Machine-learning estimates, not calculations

## Fm-3m Co2FeAl(110) on Fm-3m PbF2(110)
ML-predicted r²SCAN+rVV10 results
remark: this method failed a lab check: work of separation
work of separation (WoS): 1.09 J m⁻²

## Fm-3m CsF(100) on R-3m AgScO2(01-12)
ML-predicted r²SCAN+rVV10 results
work of separation (WoS): 0.62 J m⁻²

## hexagonal GaS(0001) deposited on tetragonal CuAlS2(101)
ML-predicted r²SCAN+rVV10 results
work of separation (WoS): 0.18 J m⁻²

## Fm-3m PbS(100) on F-43m GaN(110)
ML-predicted r²SCAN+rVV10 results
work of separation (WoS): 0.8 J m⁻²

## hexagonal NbSe2(0001) deposited on cubic HfN(100)
ML-predicted r²SCAN+rVV10 results
work of separation (WoS): 1.9 J m⁻²

## rhombohedral perovskite LaCuO3(01-12) deposited on orthorhombic MoO3(100)
ML-predicted r²SCAN+rVV10 results
remark: this method failed a lab check: work of separation
work of separation (WoS): 1 J m⁻²

## tetragonal RbAlF4(100) deposited on orthorhombic BaZnOS(110)
ML-predicted r²SCAN+rVV10 results
work of separation (WoS): 0.59 J m⁻²

## hexagonal Re(0001) deposited on trigonal SrMg2N2(10-11)
ML-predicted r²SCAN+rVV10 results
remark: this method failed a lab check: work of separation
work of separation (WoS): 1.79 J m⁻²